Estimates, from a fitted model

# ML-estimated lattice constant a [Å]
KN6 (space group Pm-3m) | 6.55
K0.85Na0.15B5.67 (space group Pm-3m) | 5.027
Na3Nd14Pt6O36 (space group R-3c) | 9.15
rhombohedral DyNaTe2 (space group R-3m) | 4.409
Pr2NO (space group P63/mmc) | 4.163
Sr2ZrHoO6 (space group Fm-3m) | 7.67
cubic CuGe (space group Pm-3m) | 3.701
tetragonal AgGa3Gd (space group I4/mmm) | 4.305
NdIn4Sb12 (space group Im-3) | 9.37
rhombohedral IrSb3Te6 (space group R-3c) | 7.91
tetragonal Ta0.94Sc0.06Al3 (space group I4/mmm) | 3.860
hexagonal AgLaSn (space group P63mc) | 4.741
cubic CuO4V2 (space group Fd-3m) | 8.95
cubic Fe4P12Tm (space group Im-3) | 7.69
Ag0.88Ge0.12 (space group P63/mmc) | 7.27
MnFeGeS (space group F-43m) | 5.033